# Properties predicted by machine learning for known or invented materials

ML-r²SCAN+rVV10 with HSE06 band edges run on C7H7LiO4 [P21/c], F on O's site (remark: further charges may be stable) finished: ε(0/+) − Ev = 2.6 eV
ML-r²SCAN with HSE06 band edges run on BaMg5As4 [P-3m1], S on As's site (remark: further charges may be stable) finished: ε(0/+) − Ev = 1.4 eV
ML-DD-RSH-CAM run on ZnAl2GeN4 [I-42m], Si on Al's site (remark: further charges may be stable) finished: ε(0/+) − Ev = 4.9 eV
ML-DD-RSH-CAM run on Ca₆HfO₈ [Fm3̄m], Cr_Hf defect (remark: further charges may be stable) finished: ε(0/+) − Ev = 1.7 eV
ML-r²SCAN+rVV10 with HSE06 band edges run on AuAlTe₂ [Ibam], Ir_Al defect (remark: further charges may be stable) finished: ε(0/+) − Ev = 0.3 eV
ML-r²SCAN+rVV10 with HSE06 band edges run on SnPO₃F [P2₁/c], vanadium incorporated on the Sn sublattice (remark: further charges may be stable) finished: ε(0/+) − Ev = 1.6 eV
ML-r²SCAN with HSE06 band edges run on AlAsO₄ [Cmcm], As_Al defect (remark: further charges may be stable) finished: ε(0/+) − Ev = 2.2 eV
ML-r²SCAN with HSE06 band edges run on Sr₂Sc₂(B₂O₅)(BO₃)₂ [Pccn], V_B defect (remark: further charges may be stable) finished: ε(0/+) − Ev = 1.8 eV
ML-HSE06 run on ZnMo₂O₇ [P2₁], Al_Zn defect (remark: further charges may be stable) finished: ε(0/+) − Ev = 3.8 eV
ML-r²SCAN+rVV10 with HSE06 band edges run on Cd4Se3S [Pmn21], Ce on Cd's site (remark: further charges may be stable) finished: ε(0/+) − Ev = 1.8 eV
ML-r²SCAN with HSE06 band edges run on scheelite-type CaSeO₄, F_O defect (remark: further charges may be stable) finished: ε(0/+) − Ev = 2.7 eV
ML-r²SCAN with HSE06 band edges run on CaAl₂O₄ [Pna2₁], La_Ca defect (remark: further charges may be stable) finished: ε(0/+) − Ev = 5.9 eV
ML-DD-RSH-CAM run on KCuPO4 [P21], O vacancy (remark: further charges may be stable) finished: ε(0/+) − Ev = 3.5 eV
ML-HSE06 run on X1-La₂SiO₅, Zr_La defect (remark: further charges may be stable) finished: ε(0/+) − Ev = 5.3 eV
ML-r²SCAN with HSE06 band edges run on KAsF₆ [R3̄m], S_F defect (remark: further charges may be stable) finished: ε(0/+) − Ev = 3.3 eV
ML-r²SCAN+rVV10 with HSE06 band edges run on C₁₇H₁₁FN₄O₃S₂ [P1̄], H_F defect (remark: further charges may be stable) finished: ε(0/+) − Ev = 0.3 eV
ML-r²SCAN with HSE06 band edges run on Hf₃GeO₈ [P1], Geᵢ defect (remark: further charges may be stable) finished: ε(0/+) − Ev = 3.7 eV
ML-HSE06 run on MgGa₂GeN₄ [I4̄2m], Ga_Mg defect (remark: further charges may be stable) finished: ε(0/+) − Ev = 3.5 eV
ML-r²SCAN with HSE06 band edges run on AgGaO2 [R-3m], interstitial H (remark: further charges may be stable) finished: ε(0/+) − Ev = 2.0 eV
ML-DD-RSH-CAM run on Y2Se3 [Fddd], Se vacancy (remark: further charges may be stable) finished: ε(0/+) − Ev = 2.3 eV
ML-HSE06 run on BaHf2Zr2O9 [Amm2], interstitial Ba (remark: further charges may be stable) finished: ε(0/+) − Ev = 4.7 eV
ML-r²SCAN with HSE06 band edges run on BaGeO₃ [Pnma], Oᵢ defect (remark: further charges may be stable) finished: ε(0/+) − Ev = 1.2 eV
ML-DD-RSH-CAM run on BaZnSnSe₄ [I4̄], Sb_Se defect (remark: further charges may be stable) finished: ε(0/+) − Ev = 1.3 eV
ML-HSE06 run on Ba3(AsO4)2 [R-3m], S on As's site (remark: further charges may be stable) finished: ε(0/+) − Ev = 4.9 eV